Estimates for ideal, clean interfaces

Within ML-r2SCAN+rVV10, P63/mmc TiSe(10-10) on P41212 SiO2(100) (remark: this method failed a lab check: work of separation) is found to have a work of separation of 2.06 J/m².

a cubic RbCaF3(110)/hexagonal BeO(10-10) junction was studied in ML-r2SCAN+rVV10, where its work of separation equals 0.93 J/m².

Within ML-r2SCAN+rVV10, a tetragonal HfH2(101)/tetragonal YSi2(103) junction is found to have a work of separation of 1.78 J/m².

Within ML-r2SCAN+rVV10, Ca(001) on ZnWO4(010) (wolframite structure) (remark: this method failed a lab check: a work of adhesion's change between two substrates) is found to have a work of separation of 1.88 J/m².

Within ML-r2SCAN+rVV10, a cuprite Cu2O(110)/tetragonal SnF4(001) junction is found to have a work of separation of 0.68 J/m².

Within ML-r2SCAN+rVV10, Pm-3m SrMg(110) on P63/mcm Hf5Al3N(10-10) is found to have a work of separation of 2.01 J/m².

Within ML-r2SCAN+rVV10, a L12 VIr3(110)/hexagonal Ru(10-11) junction is found to have a work of separation of 5.62 J/m².

Within ML-r2SCAN+rVV10, a hexagonal WC(10-10)/tetragonal TiAlN2(110) [rock salt (100)] junction is found to have a work of separation of 3.28 J/m².

P63/mmc Hf3Al3C5(0001) on P42/mnm TaO2(100) was studied in ML-r2SCAN+rVV10, where its work of separation equals 2.67 J/m².

P-6m2 MoP(0001) on C2/m HgCdO2(010) was studied in ML-r2SCAN+rVV10 (remark: this method failed a lab check: work of separation), where its work of separation equals 3.57 J/m².

an antiperovskite Ti3AlC(100)/cubic AlP(110) junction was studied in ML-r2SCAN+rVV10 (remark: this method failed a lab check: work of separation), where its work of separation equals 1.88 J/m².

Within ML-r2SCAN+rVV10, Pnma NiSi(111) on Im-3m Nb(110) is found to have a work of separation of 4.1 J/m².

an orthorhombic Mo2C(010)/zircon-type TbVO4(110) junction was studied in ML-r2SCAN+rVV10 (remark: this method failed a lab check: work of separation), where its work of separation equals 1.91 J/m².

Within ML-r2SCAN+rVV10, a tetragonal HgCdTe2(112) [zincblende (110)]/β-Mg2Si(110) junction is found to have a work of separation of 1.36 J/m².

Fm-3m ThN(100) on P-1 HfZrO4(101) [baddeleyite (-101)] was studied in ML-r2SCAN+rVV10 (remark: this method failed a lab check: work of separation), where its work of separation equals 1.69 J/m².

a TaN(10-10) [P-62m]/rhombohedral HgIn(01-12) junction was studied in ML-r2SCAN+rVV10, where its work of separation equals 2.32 J/m².